# Predictions of a model fitted to DFT for real and hypothetical materials

We ran ML-DFT (r2SCAN) on Sr21B14SbN29 [P31m] and found that its electron polaron mass is 1.6 m_e.

We ran ML-DFT (r2SCAN) on NdWN3 [R3c] and found that its electron polaron mass is 0.9 m_e.

When KCaNb2O6F [Imma] is calculated with ML-DFT (r2SCAN), the electron polaron mass is 2.4 m_e.

When SbAs3Se4O2 [Cm] is calculated with ML-r²SCAN+rVV10 and r²SCAN, the electron polaron mass is 0.5 m_e.

When NaCa4Ga3N6 [Im-3m] is calculated with ML-DFT (r2SCAN), the electron polaron mass is 0.28 m_e.

We ran ML-DFT (r2SCAN) on PrFeMoO6 [P312] and found that its electron polaron mass is 4 m_e.

When Bi2SO6 [P21/c] is calculated with ML-DFT (r2SCAN), the electron polaron mass is 2.5 m_e.

We ran ML-r²SCAN+rVV10 and r²SCAN on AgMg2AlTe4 [I-42m] and found that its electron polaron mass is 0.19 m_e.

We ran ML-DFT (r2SCAN) on Na3Li4La6Ag2B9O27 [P1] and found that its electron polaron mass is 2.0 m_e.

We ran ML-DFT (r2SCAN) on Ag2CdSiS4 [I-42m] and found that its electron polaron mass is 0.23 m_e.

When Rb3GeF7 [Cm] is calculated with ML-DFT (r2SCAN), the electron polaron mass is 2.3 m_e.

When AlPSe4 [P-42c] is calculated with ML-r²SCAN+rVV10 and r²SCAN, the electron polaron mass is 0.9 m_e.